Formula & Symmetry & Case & Functional & Work function [eV] \\
\hline
Ta$_5$Si$_3$ (pentatantalum trisilicide) & I4/mcm & (001)-oriented surface & ML-GGA-PBEsol & 4.33 \\
YGa2 & P6/mmm & (11-22) surface & ML-r²SCAN & 3.99 \\
ScPt3 & Pm-3m & (111) surface & ML-r²SCAN & 4.83 \\
tetragonal CeRu₂P₂(1 0 1) surface & I4/mmm, No. 139 & - & ML-r²SCAN & 4.66 \\
Ti$_4$FeN$_2$ & Cmcm & (111)-oriented surface & ML-r²SCAN & 3.66 \\
UMgC2 & Pnma & (101) surface & ML-r²SCAN & 2.82 \\
Sr2Ir2As & C2/c & (11-1) surface & ML-r²SCAN+rVV10 & 2.90 \\
AlTiNS$_2$ & P3m1 & (0001)-oriented surface & ML-r²SCAN+rVV10 & 6.16 \\